HfTi2CoNi2Ir3 (space group Imma) by ML-r2SCAN -> lowest bare plasma energy over all polarisations 2.6 eV
Sc₆Ag₅Al (space group Cmmm) by ML-r2SCAN -> lowest bare plasma energy over all polarisations 3.4 eV
ZnCr₂GaCu₆Sn (space group R3̄m) by ML-r2SCAN -> lowest bare plasma energy over all polarisations 3.5 eV
Cu₂HfRh (space group I4/mmm) by ML-r2SCAN -> lowest bare plasma energy over all polarisations 4.2 eV
La2Ir2InSn3 (space group Cm) by ML-r2SCAN -> lowest bare plasma energy over all polarisations 2.8 eV
Y₂ScReO (space group P4/mmm) by ML-r2SCAN -> lowest bare plasma energy over all polarisations 3.3 eV
YZnIn₂ (space group P4/nmm) by ML-r2SCAN -> lowest bare plasma energy over all polarisations 4.3 eV
LuNi3B2 (space group P6/mmm) by ML-r2SCAN -> lowest bare plasma energy over all polarisations 3.9 eV